# Neural-network predictions (not calculations)

ML-r2SCAN+D4 run on Bi2Te2O [No. 166] finished: lattice contribution to the thermal conductivity at room temperature (directional average, single isotope per element, r2SCAN + BTE) = 1.98 W/mK